Q: What does ML-r²SCAN+rVV10 give for a-(HfO₂)₀.₅(TiO₂)₀.₃₆₄(Al₂O₃)₀.₁₃₆ (remark: a learned potential made the glass)?
A: The modulus of elasticity in tension is 143 GPa.

Task: estimate the ML-r²SCAN+rVV10 result for Li2CaSiTe4 [I-42m].
Answer: isotope-pure κph at T = 300 K, averaged over directions (BTE, r2SCAN) 1.23 W/(m K)

Q: What does ML-DFT (r2SCAN) give for Y12Nb7C18 [I4/mmm]?
A: The predicted band gap Eg is 0.00 eV.

Q: What does ML-r²SCAN with HSE06 band edges give for the TiSb/AlN (0001̄) metal-semiconductor junction (remark: this method failed a lab check)?
A: The n-type SBH is 1.86 eV.

Q: What does ML-r²SCAN with HSE06's shift give for amorphous Al86Ta14 oxide (remark: a learned potential made the glass; this method failed a lab check)?
A: The predicted Tauc band gap is 5.19 eV.

Q: What does ML-DFT-PBEsol give for GaCoNi6 [P-3m1]?
A: The B0 is 221 GPa.

Q: What does ML-DFT (r2SCAN) give for orthorhombic K₉BiP₄S₁₆ [P2₁2₁2]?
A: The ε∞ is 3.83.

Task: estimate the ML-DFT (r2SCAN) result for cubic ordered SrTe₀.₁₂₅S₀.₈₇₅ [Fm3̄m].
Answer: B0 48.1 GPa